Surrogate-model predictions

Crystal & Theory & Interfacial work of separation [J m-2] \\
\hline
Fm-3m NiSi2(110) on P213 RhSi(110) & ML-predicted r2SCAN+rVV10 & 2.36 \\
tetragonal Ti₂N(210)/orthorhombic PtGe₂(110) stack & ML-predicted r2SCAN+rVV10 & 2.96 \\
Fm-3m TbAs(100) on Fm-3m YB12(100) & ML-predicted r2SCAN+rVV10 & 1.59 \\
W(110) [Im3̄m]/tetragonal MoO₂(101) stack & ML-predicted r2SCAN+rVV10 & 3.41 \\